| compound | space group | system | theory | remark | result |
|---|---|---|---|---|---|
| Ag1 In1 Mg2 S4 | No. 31 | temperature: 300 | ML-r2SCAN | - | lattice contribution to the thermal conductivity at 300 K (directional average, single isotope per element, r2SCAN + BTE) 2.69 W/m·K |
| YRh contact on AlN (10-10) | - | - | ML-r2SCAN | - | interface energy E_int 1.42 J/m² |
| amorphous Fe88Y4P8 (at.%) | - | - | ML-r2SCAN | a learned potential made the glass | ρ 7.19 g/cm3 |
| Ni1 O6 Te1 Zn2 | No. 20 | - | ML-r2SCAN+U | - | E_f -1.44 eV per atom |
| Ca1 Ir2 (101) | No. 74 | - | ML-r2SCAN | - | work function 2.74 eV |
| Al1 Si3 W2 | No. 187 | - | ML-r2SCAN+rVV10 | - | compression modulus 210 GPa |
| Si2 Te2 Zr5 | No. 64 | - | ML-r2SCAN | - | shear modulus of elasticity 58 GPa |
| bilayer GeSeS | - | - | ML-r2SCAN+rVV10 | this method failed a lab check | W_sep 0.246 J/m² |